A fitted model's guesses for known or invented materials

According to ML-r²SCAN+U, LiBa2ScO4 (space group P4/mmm) has a vibrational Helmholtz energy A_vib at 200 K of 36 meV/atom.
At the ML-r²SCAN+U level, Mo2Sc2O7 (space group C2/m) shows a vibrational Helmholtz energy A_vib at 200 K of 59 meV/atom.
According to ML-r²SCAN+U, Ni3SrS2O8 (space group I4/mmm) has a vibrational Helmholtz energy A_vib at 200 K of 65 meV/atom.
According to ML-r²SCAN+U, TaTlMg2O6 (space group R3) has a vibrational Helmholtz energy A_vib at 200 K of 55 meV/atom.
According to ML-r2SCAN, V2NaRbO6 (space group C2/c) has a vibrational Helmholtz energy A_vib at 200 K of 51 meV/atom.
According to ML-r2SCAN, Sc2Tl3SbS6 (space group R3) has a vibrational Helmholtz energy A_vib at 200 K of -5 meV/atom.
At the ML-r2SCAN level, ZnS2O7 (space group P-1) shows a vibrational Helmholtz energy A_vib at 200 K of 85 meV/atom.
According to ML-r2SCAN, Eu2BaS6O14 (space group Pnma) has a vibrational Helmholtz energy A_vib at 200 K of 60 meV/atom.
According to ML-r²SCAN+U, Al5Y3La2O15 (space group Cmc21) has a vibrational Helmholtz energy A_vib at 200 K of 65 meV/atom.
At the ML-r2SCAN level, Fe2Cu2Sr3O5Se2 (space group I4/mmm) shows a vibrational Helmholtz energy A_vib at 200 K of 22 meV/atom.
According to ML-r2SCAN, VBi2CsO6 (space group P21/m) has a vibrational Helmholtz energy A_vib at 200 K of 33 meV/atom.
At the ML-r2SCAN level, Ni2AcSbN (space group Cmcm) shows a vibrational Helmholtz energy A_vib at 200 K of 12 meV/atom.